Estimates from a network trained on simulations for materials that may not exist (not calculations)

Calculations on Mo(110) on top of LaGaO3(100) with ML-r²SCAN+rVV10 with HSE06 band edges yield an electron barrier of 1.53 eV.
Calculations on Na(110) on top of BaF2(111) with ML-r²SCAN+rVV10 with HSE06 band edges yield an electron barrier of 1.59 eV.
With ML-r²SCAN+rVV10 with HSE06 band edges, we obtain for W(110) on top of ZrO2-ended BaZrO3(001) an electron barrier of 1.20 eV.
Calculations on Ag(111) on Sc2O3(110) (bixbyite structure) with ML-r²SCAN+rVV10 with HSE06 band edges yield an electron barrier of 2.60 eV.
With ML-r²SCAN+rVV10 with HSE06 band edges, we obtain for Ag(111) on top of 4H-structured SiC(11−20) an electron barrier of 1.53 eV.
Calculations on Rh(001) on top of BaO(110) with ML-r²SCAN+rVV10 with HSE06 band edges yield an electron barrier of 1.01 eV.
Calculations on NiAl(110) on top of LiF(001) with ML-r²SCAN+rVV10 with HSE06 band edges yield an electron barrier of 5.70 eV.
Calculations on Ni(111) on top of LiTaO3(10−10) with ML-r²SCAN+rVV10 with HSE06 band edges yield an electron barrier of 1.57 eV.
Calculations on Bi(0001) on top of YAlO3(100) with ML-r²SCAN+rVV10 with HSE06 band edges yield an electron barrier of 3.62 eV.
Calculations on CuAu(101) on Nb2O5(111) (B-type pentoxide structure) with ML-r²SCAN+rVV10 with HSE06 band edges yield an electron barrier of 0.66 eV.
Calculations on Cu(111) on top of YVO4(100) with ML-r²SCAN+rVV10 with HSE06 band edges yield an electron barrier of 0.37 eV.
Calculations on Rh(001) on top of YAlO3(001) with ML-r²SCAN+rVV10 with HSE06 band edges yield an electron barrier of 3.89 eV.